Estimated by a model fitted to DFT

ML-predicted r2SCAN+rVV10 run on cubic ScSb(100) with a hexagonal Ti(0001) overlayer finished: ideal work of separation = 2.61 J/m2